ML estimates:

We ran ML-r2SCAN with hybrid band edges on amorphous Be0.6Nb0.4O1.6 on 4H-SiC (remark: a learned potential made the glass; this method failed a lab check) and found that its electron tunneling barrier is 0.05 eV.
When amorphous Sm0.9Hf0.1O1.55 on GaN is calculated with ML-r2SCAN with hybrid band edges (remark: a learned potential made the glass; this method failed a lab check; 4f levels left out), the electron tunneling barrier is 1.30 eV.
We ran ML-r2SCAN with hybrid band edges on an a-Si0.8Be0.2O1.8/GaSb gate stack (remark: a learned potential made the glass; this method failed a lab check) and found that its electron tunneling barrier is 3.93 eV.
We ran ML-r2SCAN with hybrid band edges on an a-InGaO3/monolayer MoS2 gate stack (remark: a learned potential made the glass; this method failed a lab check) and found that its electron tunneling barrier is -0.54 eV.
When amorphous Pr0.8Zr0.2O1.6 on GaN is calculated with ML-r2SCAN with hybrid band edges (remark: a learned potential made the glass; this method failed a lab check; 4f levels left out), the electron tunneling barrier is 1.56 eV.
We ran ML-r2SCAN with hybrid band edges on an a-Zr0.6Ge0.4O2/3C-SiC gate stack (remark: a learned potential made the glass; this method failed a lab check) and found that its electron tunneling barrier is 1.75 eV.
When an a-Lu0.6B0.4O1.5/monolayer WS2 gate stack is calculated with ML-r2SCAN with hybrid band edges (remark: a learned potential made the glass; this method failed a lab check), the electron tunneling barrier is 2.79 eV.
We ran ML-r2SCAN with hybrid band edges on an a-Al2Be2O5/GaN gate stack (remark: a learned potential made the glass; this method failed a lab check) and found that its electron tunneling barrier is 2.82 eV.
When an a-Mg0.6Er0.4O1.2/Ge gate stack is calculated with ML-r2SCAN with hybrid band edges (remark: a learned potential made the glass; this method failed a lab check; 4f levels left out), the electron tunneling barrier is 2.51 eV.
When an a-P0.8Sr0.2O1.6N0.4/4H-SiC gate stack is calculated with ML-r2SCAN with hybrid band edges (remark: a learned potential made the glass; this method failed a lab check), the electron tunneling barrier is 3.56 eV.
When an a-Sc0.8Ta0.2O1.7/GaN gate stack is calculated with ML-r2SCAN with hybrid band edges (remark: a learned potential made the glass; this method failed a lab check), the electron tunneling barrier is 1.67 eV.
We ran ML-r2SCAN with hybrid band edges on an a-Lu2O3/AlGaAs2 gate stack (remark: a learned potential made the glass; this method failed a lab check) and found that its electron tunneling barrier is 1.08 eV.
We ran ML-r2SCAN with hybrid band edges on amorphous Sc0.7Si0.3O1.65 on monolayer MoS2 (remark: a learned potential made the glass; this method failed a lab check) and found that its electron tunneling barrier is 2.71 eV.
When an a-Si2Y2Te7/GaAs gate stack is calculated with ML-r2SCAN with hybrid band edges (remark: a learned potential made the glass; this method failed a lab check), the electron tunneling barrier is 1.22 eV.
When amorphous ErScO3 on GaN is calculated with ML-r2SCAN with hybrid band edges (remark: a learned potential made the glass; this method failed a lab check; 4f levels left out), the electron tunneling barrier is 1.55 eV.
When an a-Ta0.9In0.1O2.4/GaN gate stack is calculated with ML-r2SCAN with hybrid band edges (remark: a learned potential made the glass; this method failed a lab check), the electron tunneling barrier is 1.12 eV.
When an a-Al0.8Er0.2O1.5/4H-SiC gate stack is calculated with ML-r2SCAN with hybrid band edges (remark: a learned potential made the glass; this method failed a lab check; 4f levels left out), the electron tunneling barrier is 0.90 eV.
We ran ML-r2SCAN with hybrid band edges on an a-YBO3/GaN gate stack (remark: a learned potential made the glass; this method failed a lab check) and found that its electron tunneling barrier is 2.70 eV.
When an a-Ti0.9Ga0.1O1.42N0.35/GaN gate stack is calculated with ML-r2SCAN with hybrid band edges (remark: a learned potential made the glass; this method failed a lab check), the electron tunneling barrier is 0.30 eV.
We ran ML-r2SCAN with hybrid band edges on an a-Ta0.9Zr0.1S2.45/GaN gate stack (remark: a learned potential made the glass; this method failed a lab check) and found that its electron tunneling barrier is 0.84 eV.
We ran ML-r2SCAN with hybrid band edges on an a-Si0.6Mg0.4O1.6/GaP gate stack (remark: a learned potential made the glass; this method failed a lab check) and found that its electron tunneling barrier is 2.57 eV.
We ran ML-r2SCAN with hybrid band edges on amorphous Si0.8Tm0.2O1.9 on SiGe (remark: a learned potential made the glass; this method failed a lab check; 4f levels left out) and found that its electron tunneling barrier is 3.17 eV.
We ran ML-r2SCAN with hybrid band edges on an a-Ba0.6Sr0.4O/GaN gate stack (remark: a learned potential made the glass; this method failed a lab check) and found that its electron tunneling barrier is 0.75 eV.
When an a-B0.7Dy0.3O1.5/monolayer MoSe2 gate stack is calculated with ML-r2SCAN with hybrid band edges (remark: a learned potential made the glass; this method failed a lab check; 4f levels left out), the electron tunneling barrier is 2.75 eV.
We ran ML-r2SCAN with hybrid band edges on an a-Al0.9Ba0.1O1.45/InGaSb2 gate stack (remark: a learned potential made the glass; this method failed a lab check) and found that its electron tunneling barrier is 3.07 eV.
We ran ML-r2SCAN with hybrid band edges on amorphous Tm0.9Nb0.1O1.6 on monolayer MoS2 (remark: a learned potential made the glass; this method failed a lab check; 4f levels left out) and found that its electron tunneling barrier is 3.05 eV.
When an a-ScYO3/monolayer MoS2 gate stack is calculated with ML-r2SCAN with hybrid band edges (remark: a learned potential made the glass; this method failed a lab check), the electron tunneling barrier is 3.32 eV.
We ran ML-r2SCAN with hybrid band edges on amorphous Ba0.6Ta0.4O1.6 on Si (remark: a learned potential made the glass; this method failed a lab check) and found that its electron tunneling barrier is 1.39 eV.
We ran ML-r2SCAN with hybrid band edges on amorphous Ti0.6Pr0.4O1.31N0.33 on monolayer MoSe2 (remark: a learned potential made the glass; this method failed a lab check; 4f levels left out) and found that its electron tunneling barrier is 1.67 eV.
When an a-Ga0.9Nb0.1O1.6/InSb gate stack is calculated with ML-r2SCAN with hybrid band edges (remark: a learned potential made the glass; this method failed a lab check), the electron tunneling barrier is 1.45 eV.
We ran ML-r2SCAN with hybrid band edges on an a-B0.9Sr0.1O1.45/4H-SiC gate stack (remark: a learned potential made the glass; this method failed a lab check) and found that its electron tunneling barrier is 2.88 eV.
We ran ML-r2SCAN with hybrid band edges on an a-Zr0.9Hf0.1O2/4H-SiC gate stack (remark: a learned potential made the glass; this method failed a lab check) and found that its electron tunneling barrier is 0.34 eV.